Estimates from a network trained on simulations for materials that may not exist (not simulated directly):

a-Mg–Sc–O–N (46.1 at.% Mg, 4 at.% Sc, 45.4 at.% O and 4.5 at.% N) | ML-DFT-HSE06 (remark: a learned potential made the glass) | predicted band gap Eg including band-tail states 3.5 eV
face-centered cubic Al (100) grown on tetragonal SrHCl (001) | ML-r2SCAN+rVV10 (remark: this method failed a lab check) | interfacial work of separation 0.3 J m-2
K2Zr(IO3)6 (R-3, #148) | ML-DFT-HSE06 | high-frequency dielectric constant ε∞ 3.6
Y7Co7SiB14C (Pc, #7) | ML-DFT-r2SCAN | formation energy -0.6 eV/atom
Nb5O2 (C2/c, #15), (311) surface | ML-DFT-r2SCAN | WF 3.9 eV
tetragonal ZnGa2Te4 (100)/cubic LiBr (100) interface | ML-r2SCAN+rVV10 with HSE06 band edges | VBO (ZnGa2Te4 relative to LiBr) 1.2 eV
Na2LiIn3O6 (P6_3mc, #186) | ML-DFT-r2SCAN | r2SCAN-calculated ε_inf 3.6
CuPSe4 (C2/c, #15), (101) surface | ML-r2SCAN+rVV10 | surface energy γ 0.2 J m-2
Na3O4 (P42/mbc) | ML-DFT-r2SCAN | hole eff. mass 10 mₑ
F-43m CdSe(111)A on C2/m In2Ge2O7(110), fit 2 | ML-r2SCAN+rVV10 with HSE06 band edges | VBO (CdSe relative to In2Ge2O7) 2.7 eV
Sr2Ag3GaAs4 (P-4m2, #115) | ML-r2SCAN+rVV10 | predicted bandgap energy 0.0 eV
AgIn2Si2N5 (Pbcm, #57) | ML-DFT-r2SCAN | predicted bandgap energy 1.1 eV
a-GeAsSbSeS (atomic ratio Ge:As:Sb:Se:S = 10:29:11:6:44) | an ML model of a learned potential | mass density ρm 3.6 g/cc
Cs4Na2BiSb (P-6m2) | ML-DFT-HSE06 | predicted bandgap energy 0.6 eV
β-Al0.75In0.5Ga0.75O3/β-Al0.25Ga1.75O3 on β-Al0.75Ga1.25O3(−201) | an ML model of a dielectric-dependent hybrid + spin-orbit coupling (remark: this method failed a lab check) | CBO (β-Al0.25Ga1.75O3 relative to β-Al0.75In0.5Ga0.75O3) 0.1 eV
InAs/Ga0.5In0.5P heterojunction, strained to GaAs (001) | ML-HSE06 + spin-orbit coupling (remark: this method failed a lab check) | VBO (InAs relative to In0.5Ga0.5P) 0.8 eV